Estimates for ideal, clean interfaces

WN(0001) (P-6m2)/Cu3Au(110) (Pm-3m) by ML-r²SCAN+rVV10 → ideal work of separation 4.04 J/m²
Cs2S(100) (Pnma)/PbTe(100) (Fm-3m) by ML-r²SCAN+rVV10 → ideal work of separation 0.29 J/m²